{"compound": "TiVCu₂Au₂", "space_group": "No. 13", "method": "ML-r2SCAN", "compression modulus [GPa]": 149}
{"compound": "MgZr2O5", "space_group": "Cmcm", "method": "ML-r2SCAN", "low-frequency dielectric constant": 13.6}
{"compound": "(012)-oriented KTlZn₂Si₂O₇ surface", "space_group": "No. 2", "method": "ML-r2SCAN", "surface energy γ [J/m^2]": 0.54}
{"compound": "CaGaO(PO₄)", "space_group": "No. 15", "system": "(100) surface, from the bulk band edges", "method": "ML-r2SCAN", "VBM depth below vacuum [eV]": 7.26}
{"compound": "Na24Sn7Ge14P22", "space_group": "Cm", "system": "P vacancy, in the growth that favours it most", "method": "ML-r2SCAN+rVV10 with HSE06 band edges", "remark": "further charges may be stable", "formation energy with the Fermi level at midgap [eV]": 1.20}
{"compound": "(130)-oriented SnYCuS₃ surface", "space_group": "No. 63", "system": "from the bulk band edges", "method": "ML-r2SCAN", "VBM depth below vacuum [eV]": 4.65}
{"compound": "InGaP₂ channel with an a-In₀.₈Ti₀.₂O₁.₆ dielectric", "method": "ML-r2SCAN with hybrid band edges", "remark": "a learned potential made the glass; this method failed a lab check", "conduction band offset E_c(In₀.₈Ti₀.₂O₁.₆) − E_c(InGaP₂) [eV]": -0.74}
{"compound": "ZnHfO3", "space_group": "Pnma", "system": "Hf and Zn on each other's sites, charge: 0", "method": "ML-r2SCAN", "formation energy of a close antisite pair [eV]": 0.87}